ML estimates (not calculations):

cubic SrO(100) on cubic SiGe(110), fit 2 by ML-r2SCAN+rVV10 with HSE06 band edges -> valence band discontinuity ΔEv (positive if higher in SrO) -2.23 eV